Surrogate-model predictions

When a film of WN(101̄0) on PrCd(111) is calculated with estimated r2SCAN+rVV10, the work of separation W_sep is 2.16 J/m^2.
We ran estimated r2SCAN+rVV10 on a film of CdF₂(110) on SnO₂(100) and found that its work of separation W_sep is 1.26 J/m^2.